Note: every value here is a machine-learned estimate of the named method's result; none was calculated or measured. Some random noise has been added.

ML-predicted r2SCAN puts the segregation energy (negative when the best interface site is more stable than a site inside the semiconductor) for one Ge atom in place of a host Si atom in the interfacial region of YGa6/Si(001) (remark: an idealized interface) at about -0.4 eV.
The predicted segregation energy (negative when the best interface site is more stable than a site inside the semiconductor) for the Ni2Si/SiGe(001) heterointerface hosting a single N interstitial (remark: an idealized interface), using ML-predicted r2SCAN, is -2.35 eV.
Using ML-predicted r2SCAN, we find that the segregation energy (energy change on moving the dopant from inside the semiconductor to its most stable interface site) for an extra S atom between lattice sites at the boundary between Si(001) and a film of V3Ge (remark: an idealized interface) is 0.0 eV.
Method: ML-predicted r2SCAN; property: segregation energy (negative when the best interface site is more stable than a site inside the semiconductor); structure: the Hf3Si2/Si(001) heterointerface hosting Te on the Si sublattice (remark: an idealized interface); value: about -1.9 eV.
The ML-predicted r2SCAN prediction for the bulk-to-interface transfer energy (dopant energy at the best interface site minus that in the semiconductor) of an extra Al atom between lattice sites at the interface between Mo3Ge (A15) and Si(001) (remark: an idealized interface) is about -3.0 eV.
